Estimates, from a fitted model

B6 Cu10 Ge16 S51 has an ML-estimated band gap that is 1.4 eV.

As2 Ba1 Se4 has an ML-estimated band gap that is 1.6 eV.